Neural-network predictions for possibly hypothetical materials

- UOF₄ in R3m, No. 160: ML-r2SCAN shifted to the HSE06 gap index of refraction at 589 nm 1.67